Values estimated by a neural network.

When a film of NbB2 on Si(100) is calculated with ML-r²SCAN with HSE06 band edges (remark: this method failed a lab check), the φBn is 0.44 eV.
When InPd on top of a-HfO2 is calculated with ML-DFT (r2SCAN) (remark: a learned potential made the glass; this method failed a lab check), the EWF is 4.16 eV.
We ran ML-r²SCAN+rVV10 on Mg36B8Te21Se3 (P1, No. 1) and found that its bulk modulus B0 is 42.9 GPa.
When amorphous SiO2/HfO2 with an oxide layer of 75% Dy and 25% In is calculated with ML-DFT (r2SCAN) (remark: a learned potential made the glass; this method failed a lab check; the HfO2 is largely crystalline), the change in threshold voltage is -0.316 V.